Surrogate-model predictions

With surrogate HSE06 hybrid DFT, we obtain for Ti on Hf's site next to interstitial H in monoclinic HfO2 (P21/c) a binding energy Eb (energy cost of separating the pair) for neutral defects of 2.28 eV.
Calculations on Ga-site Al complexed with Ga-site Sn in zinc-blende GaP with ML-HSE06 hybrid DFT yield a binding energy Eb (energy cost of separating the pair) for Fermi energy at the conduction band edge of 0.02 eV.
Calculations on Mo-site Fe complexed with Mo-site Zr in 2H-MoS₂ with ML-estimated HSE06 hybrid DFT yield a binding energy Eb (energy cost of separating the pair) for neutral defects of 0.14 eV.
Calculations on an O-on-Al antisite defect complexed with the Mn interstitial in α-Al₂O₃ with ML-predicted HSE06 hybrid DFT yield a binding energy Eb (energy cost of separating the pair) for O_Al⁻ + Mnᵢ⁺ -> (O_Al–Mnᵢ)⁰ of 4.07 eV.
Calculations on O-site F complexed with the Cl interstitial in monoclinic ZrO₂ with estimated HSE06 hybrid DFT yield a binding energy Eb (energy cost of separating the pair) for Fermi energy at the conduction band edge of 0.54 eV.
Calculations on Al-site Hf complexed with Al-site La in w-AlN with ML-predicted HSE06 hybrid DFT yield a binding energy Eb (energy cost of separating the pair) for Fermi energy at mid-gap of 0.13 eV.
With ML-HSE06 hybrid DFT, we obtain for Si-site Cu complexed with Si-site vanadium in 4H-SiC a binding energy Eb (energy cost of separating the pair) for Cu_Si⁻ + vanadium_Si⁺ -> (Cu_Si–vanadium_Si)⁰ of 0.85 eV.
With ML-estimated HSE06 hybrid DFT, we obtain for In-site Ca complexed with In-site Si in zinc-blende InP (F-43m, #216) a binding energy Eb (energy cost of separating the pair) for neutral defects of 1.76 eV.
With ML-estimated HSE06 hybrid DFT, we obtain for S on N's site next to interstitial Cr in wurtzite GaN (P63mc) a binding energy Eb (energy cost of separating the pair) for Fermi energy at the valence band edge of -1.78 eV.
Calculations on Mg on Ge's site next to interstitial C in alpha-quartz GeO2 (P3121) with surrogate HSE06 hybrid DFT yield a binding energy Eb (energy cost of separating the pair) for Fermi energy at mid-gap of 4.23 eV.
With surrogate HSE06 hybrid DFT, we obtain for a Ga monovacancy complexed with the Be interstitial in beta-Ga₂O₃ (C2/m, #12) a binding energy Eb (energy cost of separating the pair) for V_Ga⁰ + Beᵢ²⁺ -> (V_Ga–Beᵢ)²⁺ of 2.05 eV.
Calculations on Zn-site Ba complexed with Zn-site Ga in wurtzite ZnO with ML-estimated HSE06 hybrid DFT yield a binding energy Eb (energy cost of separating the pair) for Fermi energy at the conduction band edge of 0.09 eV.